Surrogate-model predictions

With ML-DFT-HSE06, we obtain for the Cr-Ba pair (Cr$_{\mathrm{i}}$–Ba$_{\mathrm{Si}}$) in diamond cubic elemental silicon (remark: shallow levels aren't counted) a (+/2+) double donor level above the valence band of 0.15 eV. Calculations on the Zr-La pair (ZrIn–LaGa) in indium gallium zinc oxide (space group P2/m) (an ordered alloy) with ML-predicted DFT-HSE06 yield a pairing energy (positive if bound) for neutral pair from neutral constituents of 0.16 eV. With ML-DFT-HSE06, we obtain for the Fe-C pair (FeSi–CO) in hafnium(IV) silicate (space group I4$_{1}$/amd) (remark: shallow levels aren't counted) a (4-/3-) transition level above the valence band of 5.72 eV. Calculations on Hf on Al's site next to Se on N's site in wurtzite AlN (space group P63mc) with estimated DFT-HSE06 yield a pairing energy (positive if bound) for (Hf$_{\mathrm{Al}}$–Se$_{\mathrm{N}}$) (q = +1) formed from Hf$_{\mathrm{Al}}$ (q = 0) + Se$_{\mathrm{N}}$ (q = +1) of 0.42 eV. Calculations on P on O's site next to interstitial Co in Si2N2O (space group Cmc21) with ML-DFT-HSE06 (remark: shallow levels aren't counted) yield a (0/+) donor level above the valence band of 2.34 eV. With ML-DFT-HSE06, we obtain for the S-Mo pair (SO–MoGa) in monoclinic gallium sesquioxide (remark: shallow levels aren't counted) a (5+/6+) transition level above the valence band of 0.48 eV. With surrogate DFT-HSE06, we obtain for S on Si's site next to interstitial Ni in zinc-blende SiGe (space group F-43m) (an ordered alloy) a pairing energy (positive if bound) for (S$_{\mathrm{Si}}$–Ni$_{\mathrm{i}}$) (q = +1) formed from S$_{\mathrm{Si}}$ (q = +1) + Ni$_{\mathrm{i}}$ (q = 0) of 0.23 eV. With ML-DFT-HSE06, we obtain for the S-Cl pair (SN–ClN) in boron nitride (space group F$\bar{4}$3m) a pairing energy (positive if bound) for (Cl$_{\mathrm{N}}$–S$_{\mathrm{N}}$) (q = +3) formed from Cl$_{\mathrm{N}}$ (q = +2) + S$_{\mathrm{N}}$ (q = +1) of -1.57 eV. Calculations on the Y-C pair (Y$_{\mathrm{i}}$–C$_{\mathrm{O}}$) in cubic yttrium sesquioxide (space group Ia$\bar{3}$) with ML-estimated DFT-HSE06 (remark: shallow levels aren't counted) yield a (+/2+) double donor level above the valence band of 2.55 eV. Calculations on the Co-P pair (Co$_{\mathrm{i}}$–P$_{\mathrm{C}}$) in diamond (carbon) with ML-predicted DFT-HSE06 yield a pairing energy (positive if bound) for E$_{F}$ at the VBM of -1.5 eV. Calculations on the Mg-Li pair (MgIn–LiIn) in ZB indium monophosphide with surrogate DFT-HSE06 (remark: shallow levels aren't counted) yield a (2-/-) double acceptor level below the conduction band of 0.89 eV. With surrogate DFT-HSE06, we obtain for the Li-Mg pair (Li$_{\mathrm{i}}$–Mg$_{\mathrm{Al}}$) in theta-aluminum(III) oxide (space group C2/m) a pairing energy (positive if bound) for (Mg$_{\mathrm{Al}}$–Li$_{\mathrm{i}}$) (q = +1) formed from Mg$_{\mathrm{Al}}$ (q = 0) + Li$_{\mathrm{i}}$ (q = +1) of 0.3 eV. With surrogate DFT-HSE06, we obtain for the Sc-As pair (ScMg–AsMg) in rock salt magnesium monoxide a pairing energy (positive if bound) for (As$_{\mathrm{Mg}}$–Sc$_{\mathrm{Mg}}$) (q = +3) formed from As$_{\mathrm{Mg}}$ (q = +2) + Sc$_{\mathrm{Mg}}$ (q = +1) of -0.63 eV. Calculations on Cu on Ga's site next to F on As's site in zinc-blende GaAs (space group F-43m) with ML-DFT-HSE06 yield a pairing energy (positive if bound) for (Cu$_{\mathrm{Ga}}$–F$_{\mathrm{As}}$) (q = -2) formed from Cu$_{\mathrm{Ga}}$ (q = -2) + F$_{\mathrm{As}}$ (q = 0) of 0.82 eV. With surrogate DFT-HSE06, we obtain for the K-Al pair (KZr–AlZr) in hafnium zirconate (space group Pc) (an ordered alloy) a pairing energy (positive if bound) for (Al$_{\mathrm{Zr}}$–K$_{\mathrm{Zr}}$) (q = 0) formed from Al$_{\mathrm{Zr}}$ (q = -1) + K$_{\mathrm{Zr}}$ (q = +1) of 1.76 eV. With estimated DFT-HSE06, we obtain for the Cu-S pair (Cu$_{\mathrm{i}}$–S$_{\mathrm{O}}$) in bixbyite diindium trioxide a pairing energy (positive if bound) for (S$_{\mathrm{O}}$–Cu$_{\mathrm{i}}$) (q = +4) formed from S$_{\mathrm{O}}$ (q = +2) + Cu$_{\mathrm{i}}$ (q = +2) of -0.98 eV.